ML estimates for real and hypothetical materials.

Q: What does ML-r2SCAN with spin–orbit coupling give for As₂K₂Li₄MgS₉ (I4̄2m)?
A: The bandgap (r2SCAN, SOC included) is 2.34 eV.

Task: estimate the ML-r2SCAN with spin–orbit coupling result for N₂S₃Y₄ (Pnnm).
Answer: bandgap (r2SCAN, SOC included) 1.78 eV

Q: What does ML-r2SCAN with spin–orbit coupling give for C₁₁H₁₂F₂O₄ (C2)?
A: The bandgap (r2SCAN, SOC included) is 4.02 eV.

Q: What does ML-r2SCAN with spin–orbit coupling give for B₈BrCaO₃Y (P1̄)?
A: The bandgap (r2SCAN, SOC included) is 0.83 eV.

Q: What does ML-r2SCAN with spin–orbit coupling give for BaHg₆Pb₄Se₁₃Si (P1̄)?
A: The bandgap (r2SCAN, SOC included) is 1.28 eV.

Q: What does ML-r2SCAN with spin–orbit coupling give for AcLaLi₂Se₄ (P2/m)?
A: The bandgap (r2SCAN, SOC included) is 2.03 eV.

Task: estimate the ML-r2SCAN with spin–orbit coupling result for C4H7O3P (Pc).
Answer: bandgap (r2SCAN, SOC included) 5.72 eV

Task: estimate the ML-r2SCAN with spin–orbit coupling result for Ge₄HfO₁₆Ti₂Zr (P1̄).
Answer: bandgap (r2SCAN, SOC included) 3.30 eV

Task: estimate the ML-r2SCAN with spin–orbit coupling result for Mg4Nb3Ga3Ni2O18 (R-3m).
Answer: bandgap (r2SCAN, SOC included) 2.36 eV

Task: estimate the ML-r2SCAN with spin–orbit coupling result for Br₄I₂K₂Tc (C2/m).
Answer: bandgap (r2SCAN, SOC included) 1.39 eV

Q: What does ML-r2SCAN with spin–orbit coupling give for C₁₁H₁₀Ir₃N₂Te (Cm)?
A: The bandgap (r2SCAN, SOC included) is 0.74 eV.

Q: What does ML-r2SCAN with spin–orbit coupling give for NaO₃RaY (Pca2₁)?
A: The bandgap (r2SCAN, SOC included) is 3.24 eV.

Q: What does ML-r2SCAN with spin–orbit coupling give for C₂₀H₄₂S₂ (P1̄)?
A: The bandgap (r2SCAN, SOC included) is 4.88 eV.

Q: What does ML-r2SCAN with spin–orbit coupling give for Ag₃CsO₂ (C2/m)?
A: The bandgap (r2SCAN, SOC included) is 1.05 eV.

Task: estimate the ML-r2SCAN with spin–orbit coupling result for calcium pyroniobate (Fd3̄m).
Answer: bandgap (r2SCAN, SOC included) 1.92 eV

Q: What does ML-r2SCAN with spin–orbit coupling give for Ba₂CaO₈V₂ (R3̄m)?
A: The bandgap (r2SCAN, SOC included) is 4.15 eV.

Task: estimate the ML-r2SCAN with spin–orbit coupling result for Sr2BiAlTe5 (Cmc21).
Answer: bandgap (r2SCAN, SOC included) 0.99 eV

Q: What does ML-r2SCAN with spin–orbit coupling give for MgGa2Te4 (P-42m)?
A: The bandgap (r2SCAN, SOC included) is 0.82 eV.

Q: What does ML-r2SCAN with spin–orbit coupling give for Ga₄Ge₄S₁₅Se₅V₄ (P1̄)?
A: The bandgap (r2SCAN, SOC included) is 0.63 eV.

Task: estimate the ML-r2SCAN with spin–orbit coupling result for ClFH₁₀N₂OSSi₁₀ (P1̄).
Answer: bandgap (r2SCAN, SOC included) 2.69 eV

Q: What does ML-r2SCAN with spin–orbit coupling give for Ba₅S₄Te (P6₃/mmc)?
A: The bandgap (r2SCAN, SOC included) is 1.54 eV.

Q: What does ML-r2SCAN with spin–orbit coupling give for La₃O₁₆ScV₄ (P4/mmm)?
A: The bandgap (r2SCAN, SOC included) is 3.10 eV.

Task: estimate the ML-r2SCAN with spin–orbit coupling result for K₂O₁₈RaRb₂V₆ (P1).
Answer: bandgap (r2SCAN, SOC included) 3.30 eV

Q: What does ML-r2SCAN with spin–orbit coupling give for Ca₂FH₃ (Cmcm)?
A: The bandgap (r2SCAN, SOC included) is 2.83 eV.

Q: What does ML-r2SCAN with spin–orbit coupling give for Sr6Ti3Ge3MoO21 (P-1)?
A: The bandgap (r2SCAN, SOC included) is 2.37 eV.

Q: What does ML-r2SCAN with spin–orbit coupling give for AsF₃IRb (Cmcm)?
A: The bandgap (r2SCAN, SOC included) is 3.35 eV.

Task: estimate the ML-r2SCAN with spin–orbit coupling result for Al2CuAu3S5 (Pc).
Answer: bandgap (r2SCAN, SOC included) 1.37 eV

Q: What does ML-r2SCAN with spin–orbit coupling give for O₄Sr₂V (Pnnm)?
A: The bandgap (r2SCAN, SOC included) is 0.90 eV.

Q: What does ML-r2SCAN with spin–orbit coupling give for CaHfO₁₈Sr₆Y₆ (P1̄)?
A: The bandgap (r2SCAN, SOC included) is 4.46 eV.

Task: estimate the ML-r2SCAN with spin–orbit coupling result for K₂S₆Y₂Zr (C2/m).
Answer: bandgap (r2SCAN, SOC included) 2.27 eV

Task: estimate the ML-r2SCAN with spin–orbit coupling result for magnesium molybdate (I23).
Answer: bandgap (r2SCAN, SOC included) 4.67 eV

Q: What does ML-r2SCAN with spin–orbit coupling give for F₆Ge₂Zn (C2/c)?
A: The bandgap (r2SCAN, SOC included) is 4.54 eV.